{"formula": "Y-Ni-Ga compound Y4NiGa12", "sg": "Im-3m", "xc": "ML-r2SCAN meta-GGA", "imaginary relative permittivity (2nk) at 633 nm": 30.4}
{"formula": "Ba-Ir compound Ba2Ir", "sg": "Fm-3m", "xc": "ML-r2SCAN meta-GGA", "imaginary relative permittivity (2nk) at 633 nm": 11.7}